Learned estimates of DFT results for possibly hypothetical materials (not first-principles results)

[ML-r²SCAN] orthorhombic Be2PN3 (space group Cmc21, #36), neutral P vacancy, P-rich: total magnetic moment change ΔM = 1.1 μB